ML-r2SCAN+rVV10 with HSE06 band edges predicts that Pbca PdS2(001) on Pm-3m BaSnO3(110), fit 2 has an Ev(PdS2) - Ev(BaSnO3) of 2.3 eV.
ML-r2SCAN+rVV10 gives amorphous Bi52La32Ta16 oxide (remark: a learned potential made the glass) an elastic modulus of 56 GPa.